ML estimates for known or invented materials

When monoclinic Sr$_{2}$SnTiO$_{6}$ (space group P2$_{1}$/c) (300 K) is calculated with ML-DFT-r2SCAN, the median heat-carrier lifetime is 3.16 ps.